Surrogate-model predictions

rhombohedral Bi3Se4(0001) on a hexagonal MoTe2(0001) substrate / ML-r2SCAN+rVV10 (remark: this method failed a lab check: work of separation) / work of separation (WoS) 0.24 J m-2
orthorhombic Cu2SnTe3(010) on a zinc-blende AlSb(110) substrate / ML-r2SCAN+rVV10 (remark: this method failed a lab check: work of separation) / work of separation (WoS) 1.11 J m-2
tetragonal YSi2(001) on an orthorhombic PdSi(101) substrate / ML-r2SCAN+rVV10 / work of separation (WoS) 2.11 J m-2
cubic SrMg(111) on a cubic LaP(100) substrate / ML-r2SCAN+rVV10 (remark: this method failed a lab check: work of separation) / work of separation (WoS) 1.13 J m-2
Pnma Ca2Si(011) on F-43m LiAlGe(110) / ML-r2SCAN+rVV10 / work of separation (WoS) 1.09 J m-2
cubic Nb3Sn(100) on a cubic ZrB12(100) substrate / ML-r2SCAN+rVV10 / work of separation (WoS) 5.14 J m-2
orthorhombic InS(010) on an α-GaGeTe(0001) substrate / ML-r2SCAN+rVV10 / work of separation (WoS) 0.24 J m-2
rhombohedral RbHoS2(10-14) on a half-Heusler NbFeSb(110) substrate / ML-r2SCAN+rVV10 / work of separation (WoS) 1.12 J m-2
fcc Pd(110) on a monoclinic LaNbO4(22-1) substrate / ML-r2SCAN+rVV10 (remark: this method failed a lab check: work of separation) / work of separation (WoS) 1.25 J m-2
cubic CeO2(111) on a hexagonal SrAgP(0001) substrate / ML-r2SCAN+rVV10 / work of separation (WoS) 0.98 J m-2
WC-type ZrTe(10-11) on an anti-ThCr2Si2-type La2BiO2(103) substrate / ML-r2SCAN+rVV10 / work of separation (WoS) 1.63 J m-2
cubic ZrN(100) on a cubic Cu3Au(100) substrate / ML-r2SCAN+rVV10 / work of separation (WoS) 2.41 J m-2